Estimates from a network trained on simulations for materials that may not exist (not first-principles results):

Formula; Functional; Remark; W_sep [J m⁻²]
Cd(0001) on ZnGa2O4(001) (spinel structure); ML-r²SCAN+rVV10; this method failed a lab check; 0.76